Estimates, from a fitted model

Each compound, then its ML-estimated volume per atom V₀ [Å³]
H3C5Se2F: 13.76
MgB$_{2}$I$_{8}$: 37.7
LiCa2CBr3N2: 21.0
DyPdGe: 19.06
Sc$_{2}$Si$_{4}$Fe$_{3}$: 13.74
Y$_{3}$FeS$_{3}$O$_{3}$: 17.21
Tb3Si2W13: 17.28
RbFeAgF$_{6}$: 15.66